{"compound": "cubic CaY2O4", "space_group": "Fd-3m, no. 227", "method": "ML-PBE0", "static dielectric constant": 12.8}
{"compound": "BaCrThN4", "space_group": "P21/m", "method": "ML-DFT-r2SCAN", "static dielectric constant": 20.3}
{"compound": "Tb4GaSbS9", "space_group": "Cm", "method": "ML-DFT-r2SCAN", "static dielectric constant": 19.9}
{"compound": "orthorhombic Ni2O2(O2)", "space_group": "Immm, no. 71", "method": "ML-DFT-r2SCAN", "static dielectric constant": 13.3}
{"compound": "monoclinic Sr3CuNb2O9", "space_group": "C2/m, no. 12", "method": "ML-DFT-r2SCAN", "static dielectric constant": 50.4}
{"compound": "rhombohedral LuCo(BO3)2", "space_group": "R-3, no. 148", "method": "ML-r2SCAN0", "static dielectric constant": 9.5}
{"compound": "tetragonal Na2Cd2SnHg5Se10", "space_group": "I-42m, no. 121", "method": "ML-HSEsol", "static dielectric constant": 14.6}
{"compound": "helvine (Be3Mn4Si3O12S)", "method": "ML-r2SCAN+U and HSE06", "static dielectric constant": 6.48}
{"compound": "rhombohedral Ca4ScHBrN3", "space_group": "R-3m, no. 166", "method": "ML-DFT-r2SCAN", "static dielectric constant": 22.6}
{"compound": "monoclinic Na3Y5Ta6Ge3O30", "space_group": "Pm, no. 6", "method": "ML-DFT-HSE06", "static dielectric constant": 29.7}
{"compound": "hexagonal ordered W0.25Mo0.75S2", "space_group": "P-6m2, no. 187", "method": "ML-r2SCAN and r2SCAN+rVV10", "static dielectric constant": 11.2}
{"compound": "orthorhombic Mg5ZrSi2Se11", "space_group": "Pnma, no. 62", "method": "ML-r2SCAN and r2SCAN+rVV10", "static dielectric constant": 12.7}
{"compound": "cubic Ra2YOsO6", "space_group": "Fm-3m, no. 225", "method": "ML-r2SCAN and r2SCAN+rVV10", "static dielectric constant": 20.8}
{"compound": "KNaReH9", "space_group": "Pnma", "method": "ML-DFT-r2SCAN", "static dielectric constant": 6.9}
{"compound": "CaGe4O9", "space_group": "P-4m2", "method": "ML-DFT-r2SCAN", "static dielectric constant": 9.5}
{"compound": "cubic CsSn", "space_group": "P-43n, no. 218", "method": "ML-r2SCAN and r2SCAN+rVV10", "static dielectric constant": 10.9}
{"compound": "monoclinic K3Mg2AsO6", "space_group": "C2/m, no. 12", "method": "ML-DFT-r2SCAN", "static dielectric constant": 9.8}
{"compound": "cubic AlB4O6N", "space_group": "F-43m, no. 216", "method": "ML-DFT-r2SCAN", "static dielectric constant": 7.8}
{"compound": "SrSeO4", "space_group": "P21/c", "method": "ML-r2SCAN+U and HSE06", "static dielectric constant": 8.6}
{"compound": "tetragonal ZrVO4", "space_group": "I41/a, no. 88", "method": "ML-r2SCAN+U, with HSE06's ε∞", "static dielectric constant": 30.8}
{"compound": "orthorhombic LuPaS4", "space_group": "Cmme, no. 67", "method": "ML-DFT-r2SCAN", "static dielectric constant": 23.0}
{"compound": "monoclinic H26C21SN2O5F4", "space_group": "C2/c, no. 15", "method": "ML-r2SCAN and r2SCAN+rVV10", "static dielectric constant": 3.64}
{"compound": "Ra2SnO2S2", "space_group": "C2/m", "method": "ML-DFT-r2SCAN", "static dielectric constant": 14.6}
{"compound": "CaSr3O4", "space_group": "Cm", "method": "ML-DFT-r2SCAN", "static dielectric constant": 12.0}
{"compound": "orthorhombic CsSr2TaO5", "space_group": "Immm, no. 71", "method": "ML-DFT-r2SCAN", "static dielectric constant": 17.9}
{"compound": "triclinic Cs2WAs2O9", "space_group": "P-1, no. 2", "method": "ML-DFT-r2SCAN", "static dielectric constant": 8.6}
{"compound": "orthorhombic Li2AgAs", "space_group": "Cmcm, no. 63", "method": "ML-r2SCANh", "static dielectric constant": 18.1}
{"compound": "orthorhombic Na4Ga2Se4S3", "space_group": "Pmm2, no. 25", "method": "ML-HSEsol", "static dielectric constant": 10.2}
{"compound": "rhombohedral Bi2Cu2O5", "space_group": "R-3c, no. 167", "method": "ML-DFT-r2SCAN", "static dielectric constant": 22.6}
{"compound": "orthorhombic Hg2Mn3O8", "space_group": "Pmn21, no. 31", "method": "ML-r2SCAN+U and PBEsol+U", "static dielectric constant": 19.0}
{"compound": "orthorhombic RbAgSbF5", "space_group": "Cmcm, no. 63", "method": "ML-DFT-HSE06", "static dielectric constant": 8.8}
{"compound": "monoclinic NaLiAs6Ir4Se24", "space_group": "C2, no. 5", "method": "ML-r2SCAN+U and HSE06", "static dielectric constant": 12.1}